Within ML-RPBE, a FeCo$_{2}$Ge$_{3}$(310) slab (I4cm) is found to have a RPBE adsorption energy of Cl of -0.98 eV.
Within ML-BEEF-vdW, on RPBE's structures, the (10-12) surface of Hf4C2AsP (P-6m2) is found to have a ΔE_CO* (BEEF-vdW) of -1.85 eV.
Within ML-RPBE, a Zr$_{6}$Ga$_{7}$Si$_{16}$(111) slab (Fm$\bar{3}$m) is found to have a RPBE adsorption energy of H of -0.28 eV.
Within an ML model of the study of adsorption in HSE06+D4 (starting from r2SCAN's structures), the (100) surface of TiW6Se8 (P1) is found to have a HSE06-D4 E$_{ad}$ of F of -1.11 eV.
an AlAs$_{7}$(010) slab (P2$_{1}$2$_{1}$2$_{1}$) was studied in an ML model of the study of adsorption in HSE06+D4 (starting from r2SCAN+rVV10's structures), where its HSE06-D4 E$_{ad}$ of O equals 0.64 eV.
Within ML-RPBE, the (100) surface of Ti4WY5Si5 (Fmmm) is found to have a RPBE adsorption energy of C of 0.95 eV.
Within ML-RPBE, the (0001) surface of Mn2Rh3Sb2 (R3m) is found to have a RPBE adsorption energy of H of -0.21 eV.
Within ML-RPBE, a VGaCo(010) slab (Cmcm) is found to have a RPBE adsorption energy of H of -0.12 eV.
a Zr$_{3}$TcTa$_{2}$(102) slab (P4/mmm) was studied in ML-RPBE, where its RPBE adsorption energy of Cl equals -2.45 eV.
a Mg$_{3}$RhZn(010) slab (P2$_{1}$/m) was studied in ML-r2SCAN, where its S adsorption energy (r2SCAN) equals -2.23 eV.
Within an ML model of the study of adsorption in HSE06 (starting from r2SCAN's structures), a HoI$_{7}$Ag$_{2}$(20$\bar{1}$) slab (C2/m) is found to have a H adsorption energy (HSE06) of 0.29 eV.
Within ML-RPBE, an AlSi$_{2}$Bi(311) slab (Cm) is found to have a RPBE adsorption energy of O of -1.15 eV.
a SO$_{3}$(001) slab (P2$_{1}$/c) was studied in an ML model of the study of adsorption in HSE06+D4 (starting from r2SCAN's structures), where its HSE06-D4 E$_{ad}$ of H equals 1.03 eV.
a HfSi$_{2}$Au(112) slab (P4/mmm) was studied in ML-RPBE, where its OH adsorption energy (RPBE) equals -1.09 eV.
a Ba$_{6}$PdN(10$\bar{1}$2) slab (P6$_{3}$mc) was studied in ML-RPBE, where its RPBE adsorption energy of N equals -0.65 eV.
a Mg$_{5}$Sn$_{2}$Pt$_{10}$Pb$_{3}$(110) slab (Fm$\bar{3}$m) was studied in an ML model of the study of adsorption in HSE06 (starting from r2SCAN's structures), where its H adsorption energy (HSE06) equals -0.58 eV.
Within ML-RPBE, a BaIr$_{2}$SiAs(001) slab (P4/nmm) is found to have a RPBE adsorption energy of N of 0.59 eV.
Within ML-RPBE, a Ta$_{2}$VSi$_{6}$(201) slab (C222) is found to have an OH adsorption energy (RPBE) of -1.01 eV.
Within ML-RPBE, a Hf$_{5}$TiN$_{5}$(201) slab (C2/m) is found to have an OH adsorption energy (RPBE) of -1.73 eV.
Within an ML model of the study of adsorption in HSE06 (starting from r2SCAN's structures), the (0001) surface of YSc(BO3)2 (R-3) is found to have a H adsorption energy (HSE06) of 1.20 eV.
The (10-2) surface of Li4Al3Ga14Te6Au3 (P21) was studied in an ML model of the study of adsorption in HSE06+D4 (starting from r2SCAN's structures), where its HSE06-D4 adsorption energy of H$_{2}$O equals -0.88 eV.
an YSr$_{2}$Si(101) slab (Pnma) was studied in ML-r2SCAN, where its H adsorption energy (r2SCAN) equals -1.06 eV.
Within ML-RPBE, a Fe$_{2}$GeC(10$\bar{1}$0) slab (P6$_{3}$/mmc) is found to have a RPBE adsorption energy of N of 0.16 eV.
Within an ML model of the study of adsorption in HSE06 (starting from r2SCAN's structures), the (100) surface of MnYTl2 (P4/mmm) is found to have a S adsorption energy (HSE06) of -2.64 eV.